Surrogate-model predictions

ML-predicted DFT-HSE06 gives the (Hᵢ–Ti_Zn) defect complex in wurtzite zinc oxide a pair binding energy (> 0 is attractive) for Fermi energy at the valence band edge of -0.92 eV.
ML-estimated DFT-HSE06 gives S on O's site next to interstitial F in monoclinic ZrO2 in P21/c a pair binding energy (> 0 is attractive) for S_O (q = +6) + Fᵢ (q = 0) -> (S_O–Fᵢ) (q = +6) of 1.59 eV.
ML-DFT-HSE06 predicts that F on Si's site next to S on C's site in 3C-SiC in F-43m has a pair binding energy (> 0 is attractive) for Fermi energy at the valence band edge of -0.37 eV.
estimated DFT-HSE06 predicts that the (Feᵢ–Ag_Si) defect complex in zinc blende Si₀.₅Ge₀.₅ (an ordered alloy) has a pair binding energy (> 0 is attractive) for neutral defects of 0.84 eV.
estimated DFT-r2SCAN gives the O–vacancy pair moving on the As sublattice in zinc blende aluminum arsenide (-2 charge state) a migration barrier of 3.07 eV.
estimated DFT-HSE06 gives the (N_O–Mo_La) defect complex in rhombohedral lanthanum aluminate (remark: shallow levels aren't counted) a (6+/4+) level relative to the valence band maximum of 0.86 eV.
surrogate DFT-HSE06 predicts that P diffusing interstitially in zircon-type hafnium silicate (+1 charge state) has a migration barrier of 1.22 eV.
ML-DFT-HSE06 gives the (Nᵢ–Hᵢ) defect complex in bixbyite yttrium oxide (remark: shallow levels aren't counted) a (1-/2-) level relative to the valence band maximum of 3.97 eV.
ML-estimated DFT-HSE06 gives the (Fᵢ–Cu_Ga) defect complex in ZB gallium arsenide (remark: shallow levels aren't counted) a (1-/2-) level relative to the valence band maximum of 0.78 eV.
ML-DFT-HSE06 gives a pair made of the vanadium interstitial and substitutional Ge in diamond cubic silicon in Fd3̄m (remark: shallow levels aren't counted) a (2+/1+) level relative to the valence band maximum of 0.38 eV.
surrogate DFT-HSE06 gives the (Hᵢ–Coᵢ) defect complex in c-boron nitride a pair binding energy (> 0 is attractive) for Fermi energy at mid-gap of 0.33 eV.
surrogate DFT-HSE06 gives K on Ge's site next to interstitial K in rutile GeO2 in P42/mnm a pair binding energy (> 0 is attractive) for neutral defects of 3.89 eV.